C18H20P2NiO4 [P-1, triclinic] by ML-r2SCAN+rVV10 → longitudinal wave speed c_L 3.47 km/s
Sc6NiBi2 [P-62m, hexagonal] by ML-r²SCAN → longitudinal wave speed c_L 4.61 km/s
YAl [R-3, rhombohedral] by ML-r²SCAN → longitudinal wave speed c_L 5.43 km/s
RhZnCu2 [P1, triclinic] by ML-r²SCAN → longitudinal wave speed c_L 5.02 km/s
Sr2PtAu3Al4 [C2, monoclinic] by ML-r²SCAN → longitudinal wave speed c_L 3.77 km/s
Ta5Co [P4/mmm, tetragonal] by ML-r²SCAN → longitudinal wave speed c_L 4.33 km/s
Ti3Al2Au [Cmmm, orthorhombic] by ML-r²SCAN → longitudinal wave speed c_L 5.73 km/s
Ba6Ra2Ca3U3Ti2O24 [P21/c, monoclinic] by ML-r²SCAN → longitudinal wave speed c_L 5.18 km/s
Ta6IrIn [Pmmn] by ML-r²SCAN → longitudinal wave speed c_L 4.50 km/s
Ga2AlIrO6 [R3] by ML-r2SCAN+U → longitudinal wave speed c_L 7.01 km/s
LaBiV2O8 [I-4m2, tetragonal] by ML-r²SCAN → longitudinal wave speed c_L 5.40 km/s
La6FeGe2Te14 [P3, trigonal] by ML-r²SCAN → longitudinal wave speed c_L 3.33 km/s